Surrogate-model predictions

Crystal	Theory	Work of separation [J/m²]
tetragonal Mn₂Au(103)/W(100) (Im3̄m) interface	surrogate r²SCAN+rVV10	4